Properties predicted by machine learning for real and hypothetical materials

We ran ML-r2SCAN+rVV10 with HSE06 band edges on TiSi₂(111) [Fddd]/rock-salt KF(100), lattice match 2 (remark: this method failed a lab check) and found that its electron barrier is 3.35 eV.